Calculated results with some random noise added

formula; case; method; result
wurtzite AlN; nearest-neighbor pair of substitutional Sc on the Al sublattice and a S_N substitution; approximate HSE06; pair binding energy at total charge 0 0.34 eV
4H-SiC; B in place of one C atom next to an O interstitial; approximate HSE06; binding energy with the Fermi level at the conduction band's bottom -0.42 eV